Be₂CN₂O [No. 62] by ML-HSE06 → predicted band gap 4.59 eV
strontium praseodymium oxide (SrPr₂O₄) [No. 62] by ML-PBE0 (remark: without LO-TO splitting) → maximum zone-center phonon frequency (no LO-TO splitting) 582 cm⁻¹
MnFeIr4Ga2 [P4/mmm] by ML-r²SCAN, from the Fermi surface → average plasma frequency 4.21 eV
Y-Lu-Cu-Pd compound Y₂Lu₄Cu₃Pd [No. 12] by ML-r2SCAN → predicted band gap 0.00 eV
C14H9BrOS [P21] by ML-r²SCAN and r²SCAN+rVV10 → static relative permittivity 4.05
Al2Te2S [Cc] by ML-r²SCAN+rVV10 → formation enthalpy -0.73 eV atom⁻¹
nickel cadmium beryllium telluride (Ni₂CdBeTe₄) [No. 121] by ML-GW (G₀W₀@HSE06) → predicted band gap 1.02 eV
potassium palladium oxide (K₆PdO₁₂) [No. 148], (0001) face by ML-r2SCAN → γ_surf 0.21 J/m^2